Estimated by a model fitted to DFT

Calculations on a nearest-neighbor F(O)–In(Zr) pair in HZO (Pc, no. 7) (ordered mixed crystal) with ML-estimated HSE (remark: shallow levels aren't counted) yield a (0/2−) charge transition level below the CBM of 0.41 eV.